Machine-learning estimates, not calculations

With surrogate HSE06, we obtain for a nearest-neighbor pair of a fluorine atom occupying a carbon site and chlorine at a silicon site in 4H-SiC (remark: shallow levels aren't counted) a transition level above valence band (0/-1) of 2.63 eV.
With ML-predicted r2SCAN, we obtain for Cu_Si with a neighbouring V_Si in the +1 charge state in silicon a migration barrier of 1.07 eV.
Calculations on Li on Ga's site next to interstitial Co in wurtzite GaN (P63mc) with ML-predicted HSE06 (remark: shallow levels aren't counted) yield a transition level above valence band (0/-1) of 2.57 eV.
With estimated r2SCAN, we obtain for Na_Ta with a neighbouring V_Ta in TaN (WC-type) a migration barrier of 3.54 eV.
Calculations on B on the Zn site paired with a Zn vacancy [-1] in wurtzite ZnO with surrogate HSE06 yield a rate-limiting migration barrier of 2.08 eV.
Calculations on Zn-site Ta with an adjacent Zn vacancy with charge -2 in zinc-blende ZnTe with surrogate HSE06 yield a rate-limiting migration barrier of 1.59 eV.
Calculations on Hf substituting for Ti next to Ga occupying one O site in antiferrodistortive SrTiO3 with ML-HSE06 (remark: shallow levels aren't counted) yield a transition level above valence band (+5/+3) of 1.81 eV.
Calculations on interstitial Pt diffusion in InP (F-43m) (zinc-blende, charge 0) with estimated r2SCAN yield a migration energy of 0.74 eV.
With estimated r2SCAN, we obtain for the 0 state of diffusing W interstitials in Ga2O3 (β-phase) a migration barrier of 1.14 eV.
With estimated HSE06, we obtain for a nearest-neighbor pair of a Cr_i interstitial and Mg replacing a Ga atom in In0.5Ga0.5As, with In and Ga in alternate (001) planes (the real alloy is mostly random) a binding energy evaluated at the conduction band's bottom of 0.53 eV.
With surrogate HSE06, we obtain for As on the Si sublattice directly beside Ba on the Si sublattice in quartz (SiO2) (P3221) (remark: shallow levels aren't counted) a transition level above valence band (0/-1) of 2.47 eV.
With ML-predicted HSE06, we obtain for Ta on Ge's site next to Zn on Ge's site in diamond-cubic Ge (Fd-3m) a binding energy with pair and constituents neutral of 1.55 eV.
Calculations on K substituting for B next to an interstitial K atom in c-BAs with ML-predicted HSE06 yield a fixed-charge binding energy for K_B(0) + K_i(+1) → K_B–K_i(+1) of 0.66 eV.
With ML-predicted HSE06, we obtain for interstitial tantalum diffusion in YOF (R-3m) (rhombohedral, charge +5) a migration enthalpy of 2.34 eV.
With ML-predicted HSE06, we obtain for Nb on Zr's site next to Ta on Zr's site in monoclinic ZrO2 (P21/c) (remark: shallow levels aren't counted) a transition level above valence band (0/-1) of 4.74 eV.
Calculations on As on O's site next to Be on Hf's site in monoclinic HfO2 (P21/c) with estimated HSE06 yield a binding energy (positive if they attract) (As_O(+5) + Be_Hf(-2) → As_O–Be_Hf(+3)) of 5.61 eV.